Surrogate-model predictions

* MgO (Fm-3m), vacancy-mediated Cl diffusion, rock-salt, on O's site, paired with a vacancy of O, charge +1: ML-predicted r2SCAN migration enthalpy 4.62 eV
* diamond cubic Si, Pt replacing a Si atom next to interstitial Cu: surrogate HSE06 equilibrium binding energy at the valence band's top 0.05 eV
* SiGe, ordered as zinc blende (the real alloy is random), P on Si's site next to interstitial Li: estimated HSE06 binding energy (positive if they attract) (Fermi level at mid-gap) -0.4 eV
* ZnTe, vacancy-assisted Ge on Zn sites (with V_Zn) carrying total charge -2, zinc-blende: ML-r2SCAN energy barrier for diffusion (excluding formation) 1.6 eV
* hexagonal La2O3, Si occupying one La site next to the N-on-O substitution: surrogate HSE06 E_B (neutral) 3.03 eV
* sapphire (Al2O3), extra N atom between lattice sites paired with the Zr_Al substitutional defect at nearest-neighbour distance: ML-estimated HSE06 binding energy (positive if they attract) (Fermi level at the valence band's top) -0.91 eV
* CuAu-type InGaAs2, one Cu atom in place of a host In atom paired with Ca substituting for In at nearest-neighbour distance, an ordered alloy: ML-predicted HSE06 binding energy (attraction positive) for Ca_In(-1) + Cu_In(0) → Ca_In–Cu_In(-1) 0.11 eV
* monoclinic HfO2, P at a Hf site beside Ag substituting for Hf: estimated HSE06 binding energy (attraction positive) for Ag_Hf(-3) + P_Hf(-3) → Ag_Hf–P_Hf(-6) -1.05 eV
* wurtzite GaN, complex of a Ga interstitial and an extra, interstitial H atom: estimated HSE06 binding energy in the neutral charge state 2.5 eV
* β-Si3N4, nearest-neighbour configuration of Mn occupying one Si site and As occupying one N site: estimated HSE06 pair binding energy (As_N(0) + Mn_Si(0) → As_N–Mn_Si(0)) 1.2 eV
* GaSb, -2 state of N_int, zinc-blende: ML-estimated HSE06 migration enthalpy 1.15 eV
* diamond-cubic Ge, complex of one C atom in place of a host Ge atom and Te occupying one Ge site at nearest-neighbour separation: ML-estimated HSE06 (remark: shallow levels aren't counted) (+2/+1) level measured from the valence band maximum 0.37 eV
* HfSiO4 (I41/amd), nearest-neighbour pair of Ag substituting for Hf and Mg occupying one Hf site: estimated HSE06 binding energy (attraction positive) for Ag_Hf(-1) + Mg_Hf(-2) → Ag_Hf–Mg_Hf(-3) -0.1 eV
* β-Ga2O3, Ag on Ga's site next to Ta on Ga's site: ML-HSE06 association energy for Ag_Ga(0) + Ta_Ga(+2) → Ag_Ga–Ta_Ga(+2) 0.37 eV
* InP, interstitial S atom [-2], zinc-blende: ML-predicted r2SCAN kinetic barrier to long-range diffusion 1.1 eV
* rhombohedral LiTaO3, Zr interstitial [+4]: ML-predicted HSE06 long-range migration barrier 3.52 eV
* rutile GeO2, substitutional iron on the germanium sublattice beside beryllium substituting for germanium: ML-predicted HSE06 (remark: shallow levels aren't counted) +2/+1 level, VBM-referenced 0.04 eV
* Si2N2O (Cmc21), S on O's site next to interstitial Fe: ML-predicted HSE06 binding energy (positive if they attract) (S_O(0) + Fe_i(-2) → S_O–Fe_i(-2)) 0.97 eV
* zinc-blende GaP, lithium on the gallium site paired with a nitrogen atom at an interstitial site: ML-HSE06 pair binding energy at total charge +1 1.68 eV
* cubic Sc2O3 (Ia-3), first-neighbour pair formed by interstitial Cu and a single O vacancy: estimated HSE06 energy gain upon v_O(+1) + Cu_i(+1) → v_O–Cu_i(+2) 0.36 eV
* baddeleyite (ZrO2), nearest-neighbor pair of a Co_i interstitial and Ag in place of one Zr atom: ML-estimated HSE06 energy released by the reaction Ag_Zr(-3) + Co_i(+2) → Ag_Zr–Co_i(-1) 2.06 eV
* SiC (F-43m), Ti atom at an interstitial site in the 0 charge state, 3C: estimated r2SCAN activation energy for migration 2.18 eV
* indium gallium zinc oxide (InGaZnO4) (P2/m), Ga-site Ti adjacent to vanadium in an interstitial position, ordered alloy structure: ML-predicted HSE06 binding energy (positive if they attract) (between neutral defects) 0.2 eV
* Hf0.5Zr0.5O2 in hafnia's polar orthorhombic form, with Hf and Zr in alternate (001) planes, nearest-neighbour pair of a single As atom replacing O and Ti on the Hf sublattice: ML-predicted HSE06 (remark: shallow levels aren't counted) energy of the +7/+5 transition above the valence band top 1.05 eV